Machine-learning estimates, not calculations

{"compound": "NbP (103) [I41md] on CaMg2As2 (0001) [P-3m1]", "method": "surrogate r2SCAN+rVV10", "remark": "this method failed a lab check: work of separation", "interface separation energy [J/m2]": 1.18}
{"compound": "MnSb (10-11) [P63/mmc] on YCu5 (10-10) [P6/mmm]", "method": "surrogate r2SCAN+rVV10", "interface separation energy [J/m2]": 2.46}
{"compound": "FeAl6 (001) [Cmcm] on Ba2TiO4 (001) [P21/c]", "method": "surrogate r2SCAN+rVV10", "remark": "this method failed a lab check: work of separation", "interface separation energy [J/m2]": 1.47}
{"compound": "NiAl (110) [Pm-3m] on Cu3AsS4 (010) [Pmn21]", "method": "surrogate r2SCAN+rVV10", "remark": "this method failed a lab check: work of separation", "interface separation energy [J/m2]": 1.78}
{"compound": "P4/mmm TiAlN2(001) [rock salt (100)] on Pnma SrCO3(100)", "method": "surrogate r2SCAN+rVV10", "remark": "this method failed a lab check: work of separation", "interface separation energy [J/m2]": 1.14}
{"compound": "Al (001)/HfN (001) (rock salt structure)", "method": "surrogate r2SCAN+rVV10", "remark": "this method has passed no lab check, and failed one on pairs that react", "work of interfacial separation per unit area [J/m2]": 2.13}
{"compound": "Pm-3m MgAg(110) on P4132 Nb3Al2C(110)", "method": "surrogate r2SCAN+rVV10", "interface separation energy [J/m2]": 2.32}
{"compound": "NbB2 (0001) [P6/mmm] on SnO2 (100) [P42/mnm]", "method": "surrogate r2SCAN+rVV10", "remark": "this method failed a lab check: work of separation", "interface separation energy [J/m2]": 4.24}
{"compound": "Im-3m Nb(110) on Im-3m Cr(110)", "method": "surrogate r2SCAN+rVV10", "interface separation energy [J/m2]": 3.95}
{"compound": "Fm-3m Ir(110) on P4/mmm TiAl(101)", "method": "surrogate r2SCAN+rVV10", "interface separation energy [J/m2]": 5.6}
{"compound": "NbRu (110) [P4/mmm] on Bi (01-15) [R-3m]", "method": "surrogate r2SCAN+rVV10", "interface separation energy [J/m2]": 2.24}
{"compound": "SrRuO3 (100) [Pnma] on HoMg (110) [Pm-3m]", "method": "surrogate r2SCAN+rVV10", "interface separation energy [J/m2]": 4.38}
{"compound": "Ir4Si5 (100) [P21/m] on Rb2TeCl6 (111) [Fm-3m]", "method": "surrogate r2SCAN+rVV10", "remark": "this method failed a lab check: work of separation", "interface separation energy [J/m2]": 0.48}
{"compound": "AlInAs2 (100) [P-4m2] [zincblende (110)] on Cs2SnCl6 (110) [Fm-3m]", "method": "surrogate r2SCAN+rVV10", "interface separation energy [J/m2]": 0.27}
{"compound": "SrSn2As2 (0001) [R-3m] on V6Si5 (110) [Ibam]", "method": "surrogate r2SCAN+rVV10", "interface separation energy [J/m2]": 1.28}
{"compound": "I4/mcm CuAl2(101) on Fm-3m Pt(111)", "method": "surrogate r2SCAN+rVV10", "interface separation energy [J/m2]": 4.46}
{"compound": "Po (100) [Pm-3m] on CaF2 (110) [Fm-3m]", "method": "surrogate r2SCAN+rVV10", "remark": "this method failed a lab check: work of separation", "interface separation energy [J/m2]": 0.25}
{"compound": "Pm-3m FeCo(110) on P-3m1 La2O2Se(01-11)", "method": "surrogate r2SCAN+rVV10", "remark": "this method failed a lab check: work of separation", "interface separation energy [J/m2]": 1.44}
{"compound": "In (101) [I4/mmm] on NiSi2 (111) [Fm-3m]", "method": "surrogate r2SCAN+rVV10", "interface separation energy [J/m2]": 1.3}
{"compound": "BaAg2 (011) [Imma] on Li (110) [Im-3m]", "method": "surrogate r2SCAN+rVV10", "interface separation energy [J/m2]": 0.96}
{"compound": "Fe (110) [Im-3m] on Fe2B (101) [I4/mcm]", "method": "surrogate r2SCAN+rVV10", "interface separation energy [J/m2]": 4.37}
{"compound": "WB (001) [I41/amd] on CaGa2As2 (11-20) [R-3m]", "method": "surrogate r2SCAN+rVV10", "remark": "this method failed a lab check: work of separation", "interface separation energy [J/m2]": 1.77}
{"compound": "TiSi2 (001) [Fddd] on RbHoSe2 (0001) [R-3m]", "method": "surrogate r2SCAN+rVV10", "remark": "this method failed a lab check: work of separation", "interface separation energy [J/m2]": 0.28}
{"compound": "Cr(110) on VSi2(11−21) (C40 structure)", "method": "surrogate r2SCAN+rVV10", "remark": "this method has passed no lab check, and failed one on pairs that react", "work of interfacial separation per unit area [J/m2]": 4.19}